These calculated values have been blurred a little, so none is exact.

Approximate r²SCAN+rVV10 predicts the separation work for the tetragonal zirconia-type zirconia(101)–zinc(0001) interface (remark: this method failed a lab check: a work of adhesion's change between two substrates) to be 0.84 J/m^2.
Within the approximate r²SCAN+rVV10 approximation, the ideal work of separation (W<sub>sep</sub>) for the P6<sub>3</sub>/mmc copper aluminum oxide (10-10)/Pm-3m strontium titanate (100) interface takes the value about 1.23 J/m^2.
The table lists the approximate r²SCAN+rVV10 ideal work of separation (W<sub>sep</sub>) for the Pm-3m MgAu(111)/P6/mmm iron monostannide (0001) interface as 1.91 J/m^2.
For RuAl(110) on C-ended Ti3AlC(111) (antiperovskite structure) (remark: this method failed its lab check), the approximate r²SCAN+rVV10 separation work is about 4.23 J/m^2.
Note that the approximate r²SCAN+rVV10 ideal work of separation (W<sub>sep</sub>) for the P4<sub>1</sub>2<sub>1</sub>2 Ti<sub>5</sub>Si<sub>4</sub>(001)/P4/mmm potassium tetrachloropalladate(II) (001) interface (remark: this method failed a lab check: work of separation) is about 2.12 J/m^2.
The approximate r²SCAN+rVV10 result for the ideal work of separation (W<sub>sep</sub>) of the C2/m niobium diarsenide (001)/Cmc2<sub>1</sub> HfGeTe<sub>4</sub>(010) interface (remark: this method failed a lab check: work of separation) is about 1.15 J/m^2.
What does approximate r²SCAN+rVV10 give for the ideal work of separation (W<sub>sep</sub>) of the F-43m gallium nitride (110)/R-3m Bi<sub>4</sub>Te<sub>3</sub>(10-14) interface? 1.44 J/m^2.
